Estimated by a model fitted to DFT

Compound & Space group & System & Theory & Result \\
\hline
β-Ga2O3 & C2/m, monoclinic & complex formed by a barium substitutional on gallium and a nitrogen interstitial defect & estimated HSE06 hybrid DFT & Eb for neutral pair from neutral constituents (positive = bound) 1.94 eV \\
Si-I & - & complex formed by substitutional carbon and a cobalt interstitial defect & ML-estimated HSE06 hybrid DFT & Eb for (C(Si)–Co(i))^{+} from C(Si)^{0} + Co(i)^{+} (positive = bound) -0.11 eV \\